Task: estimate the ML-r²SCAN+rVV10 result for amorphous Nb-Zr (7 at.% Zr, balance Nb, mass density 2.781 g cm⁻³) (remark: a learned potential made the glass).
Answer: formation energy 0.32 eV/atom